Formula	Space group	System	Theory	Electron affinity [eV]
La2Zn3Bi3BO12	C2/m	(11-1) surface, from the bulk band edges	ML-DFT (r2SCAN)	2.8